Surrogate-model predictions

Formula & Theory & Remark & Ideal work of separation [J m-2] \\
\hline
ThRh$_{3}$(100) on Y$_{5}$Ge$_{3}$(10-10) & surrogate r2SCAN+rVV10 & - & 4.17 \\
AlB2-type YSi$_{2}$(10-10) on Ni$_{3}$Sn$_{4}$(001) & surrogate r2SCAN+rVV10 & - & 2.1 \\
Ag$_{3}$Sn(100) on TmAu(111) & surrogate r2SCAN+rVV10 & - & 2.15 \\
NiAl(110)/ZrO2-ended BaZrO$_{3}$(001) (cubic perovskite structure) interface & surrogate r2SCAN+rVV10 & this method failed a lab check: a work of adhesion's change between two substrates & 1.26 \\
K$_{2}$S$_{3}$(100) on cubic C(110) & surrogate r2SCAN+rVV10 & - & 1.25 \\
Al(001)/Sr$_{2}$TiO$_{4}$(001) (K2NiF4 structure) interface & surrogate r2SCAN+rVV10 & this method failed a lab check: a work of adhesion's change between two substrates & 1.03 \\
Ni$_{2}$Si(001) on ZrSiSe(001) & surrogate r2SCAN+rVV10 & - & 1.15 \\
ZnCN$_{2}$(110) on Ge(110) & surrogate r2SCAN+rVV10 & - & 0.78 \\